Estimates, from a fitted model

For each compound: ML-estimated polycrystalline Young's modulus [GPa]; ML-estimated volume per atom [Å³]
ZnKNi2Sb2 is 62 22.5
Hf0.7Zr0.3 is 130 22.6
Ge2Co is 180 14.39
Hf3SiC2 is 320 14.26
Yb2Si0.2Ge1.8O7 is 200 12.14
Er2Zr2O7 is 230 12.96
SrEr4Ge5O17 is 140 13.47
Yb0.667Er0.667Lu0.667Si1.8Ge0.2O7 is 200 12.46
Eu2TmB2 is 60 23.9
Ge2N2S is 120 16.04
Hf2.85Ni2Sn0.15 is 170 17.22
Gd3Sc [No. 221] is 58 30.7
GeMo5P2 is 300 14.44
LiAs4N4 is 90 14.62
HoSb4 is 66 28.2
Ti3Si0.7Ge0.3C2 is 320 12.06